Predictions of a model fitted to DFT for materials that may not exist (not simulated directly)

When a film of hexagonal ZnO(10-10) on cubic YN(100) is calculated with ML-r2SCAN+rVV10, the interface dipole is 1.5 eV.

We ran ML-r2SCAN+rVV10 on a film of hexagonal CuAlO2(10-10) on cubic CsPbF3(110) and found that its interface dipole is 1.5 eV.